Rough figures, taken from calculations and perturbed at random

Task: estimate the approximate DFT-HSE06 result for the (S_C–H_i) defect complex in 4H-carborundum (remark: S_C–H_i(+3) is lower with its parts further apart).
Answer: (3+/+) defect level below the bottom of the conduction band 2.35 eV

Q: What does approximate DFT-HSE06 give for the (La_Al–V_Al) defect complex in α-aluminium oxide in R-3c, rhombohedral (remark: La_Al–v_Al(0) can rearrange into a lower defect; the host may rearrange around La_Al–v_Al(0); La_Al–v_Al can rearrange into a lower defect)?
A: The (0/−) defect level below the bottom of the conduction band is 6.38 eV.

Q: What does approximate DFT-HSE06 give for the (C_S–F_S) defect complex in 2H-molybdenum(IV) sulfide in P63/mmc, hexagonal (remark: at or just beyond a band edge in HSE06)?
A: The (2−/3−) defect level below the bottom of the conduction band is -0.11 eV.

Q: What does approximate DFT-HSE06 give for the (V_Si–H_i) defect complex in Si2N2O (disilicon dinitride oxide) in Cmc21, orthorhombic (remark: the host may rearrange around v_Si–H_i(-1))?
A: The (−/2−) defect level below the bottom of the conduction band is 3.74 eV.

Q: What does approximate DFT-HSE06 give for B on C's site next to interstitial H in C in Fd-3m?
A: The (−/2−) defect level below the bottom of the conduction band is 0.05 eV.

Q: What does approximate DFT-HSE06 give for the (Sc_Hf–Ti_Hf) defect complex in HfZrO4 (hafnium zirconate) in Pc, monoclinic (an ordered alloy)?
A: The (−/2−) defect level below the bottom of the conduction band is 2.11 eV.

Q: What does approximate DFT-HSE06 give for the (Ge_Si–Mg_Si) defect complex in alpha-quartz silicon dioxide (remark: the host may rearrange around Ge_Si–Mg_Si(+2); the host may rearrange around Ge_Si–Mg_Si(+1))?
A: The (2+/+) defect level below the bottom of the conduction band is 7.33 eV.

Q: What does approximate DFT-HSE06 give for the (C_Si–V_Ge) defect complex in zinc-blende SiGe in F-43m, cubic (an ordered alloy) (remark: C_Si–v_Ge(-1) can rearrange into a lower defect; C_Si–v_Ge(-2) can rearrange into a lower defect)?
A: The (−/2−) defect level below the bottom of the conduction band is 0.1 eV.

Task: estimate the approximate DFT-HSE06 result for the (V_O–V_O) defect complex in hexagonal lanthanum(III) oxide.
Answer: (3−/4−) defect level below the bottom of the conduction band 0.17 eV

Q: What does approximate DFT-HSE06 give for the Sn_Hf defect in monoclinic hafnium dioxide in P21/c, monoclinic?
A: The (0/2−) defect level below the bottom of the conduction band is 0.73 eV.

Task: estimate the approximate DFT-HSE06 result for the (V_As–H_i) defect complex in cubic gallium(III) arsenide (remark: v_As–H_i can rearrange into a lower defect).
Answer: (2+/0) defect level below the bottom of the conduction band 0.99 eV

Q: What does approximate DFT-HSE06 give for the (Hf_Y–Si_Y) defect complex in cubic yttrium(III) oxide in Ia-3, cubic?
A: The (3+/2+) defect level below the bottom of the conduction band is 5.17 eV.